B3 MgTe, (1 1 0) face by ML-r2SCAN+D4 → ionization energy 6.11 eV
tetragonal GeO2 in P4_2/mnm, (2 0 1) face by ML-r2SCAN → ionization energy 8.06 eV
Ca3Ta2O8 in R-3, (10-11) surface by ML-r2SCAN+rVV10 → ionization energy 5.48 eV
monoclinic Na2O4RuZn in P2/c, (1 0 0) face by ML-r2SCAN → ionization energy 2.85 eV
rhombohedral CaK3Te7Y3 in R3m, (11-20) face by ML-r2SCAN+rVV10 → ionization energy 4.51 eV
orthorhombic BaCaGe in Pnma, (1 0 1) face by ML-r2SCAN → ionization energy 2.32 eV
NaRuGaO4 in R-3, (0001) surface by ML-r2SCAN+U → ionization energy 3.31 eV
orthorhombic O8PbZr3 in Imma, (0 1 0) face by ML-r2SCAN+rVV10 → ionization energy 7.35 eV
monoclinic BFKO4P in Cc, (0 0 1) face by ML-r2SCAN → ionization energy 7.04 eV
monoclinic Ga2MgMnO8Zn2 in P2_1/c, (1 1 -1) face by ML-r2SCAN+U → ionization energy 6.28 eV
rhombohedral Ca12Ga4S7Se13Zn2 in R3m, (11-20) face by ML-r2SCAN → ionization energy 4.98 eV
rhombohedral BiO3Y in R-3c, (10-14) face by ML-r2SCAN → ionization energy 5.15 eV
YInSc2O6 in Pmn21, (010) surface by ML-r2SCAN → ionization energy 6.61 eV
CsYZn2Cl8 in R-3, (02-21) surface by ML-r2SCAN → ionization energy 7.58 eV
triclinic CrMn2O4 in P-1, (1 0 1) face by ML-r2SCAN → ionization energy 4.16 eV
Si3N4 in P-3m1, (0001) surface by ML-r2SCAN → ionization energy 6.88 eV